ML estimates for real and hypothetical materials (not first-principles results)

* CdCu4HgPb2S8 in Pca21, S vacancy: ML-r2SCAN with HSE06 band edges (remark: further charges may be stable) (0/1-) level relative to the valence band maximum 0.78 eV
* rhombohedral LaGaO3 in R-3c, rhombohedral, N_O: ML-HSE (remark: further charges may be stable) (0/1-) level relative to the valence band maximum 1.89 eV